Estimates, from a fitted model

For each compound: ML-estimated incompressibility [GPa]; ML-estimated Debye temperature [K]; ML-estimated enthalpy of formation [eV/atom]
PbS8W6 | 77 212 -0.61
Ga2O14Pb3Si4 | 89 388 -2.42
LaY2Cr2Br3O6 | 68 315 -2.91
EuH3K | 21.2 279 -0.53
Cr2In | 120 398 0.15
NdHgCo | 73 182 -0.30
Mg4MnO5 | 160 793 -2.88
CaGeS3 | 39.7 294 -1.25
CeP2Rh2 | 147 356 -1.17
O4SiTi | 173 727 -3.20
Ru4Si12Y | 174 574 -0.47
GaO3Sm | 185 513 -3.09
CaGe2MgO6 | 107 519 -2.60
N2Zn | 80 415 0.12
Ba2SSe | 43.5 220 -2.37
Pt5.14Rh0.86 | 270 250 0.01
RbSr2LiIn4S9 | 37.4 242 -1.34
Cd2Bi2O7 | 141 332 -1.08
F | 4.01 157 -0.22
Cs(RuP3)4 | 151 528 -0.57
orthorhombic CuSnTb (Pnma, no. 62) | 78 309 -0.62
iridium tetrafluoride | 31.6 212 -1.48
Co6O12Te | 185 531 -1.23
Hf2S5Sr | 68 276 -1.99